Surrogate-model predictions

formula & method & remark & work of separation W_sep [J/m2] \\
\hline
RuAl(100)/NdS2(010) junction & ML-r2SCAN+rVV10 & this method failed a lab check: work of separation & 2.93 \\
Im-3m Nb(110) on Pm-3m Ba3SnO(100) & ML-r2SCAN+rVV10 & - & 1.79 \\